crystal, space group, case, method, surface energy γ [J/m2]
triclinic Ho3 Ni9 Pt1 Ru4 Si12, No. 1, (1-10)-oriented surface, ML-DFT (r2SCAN), 1.83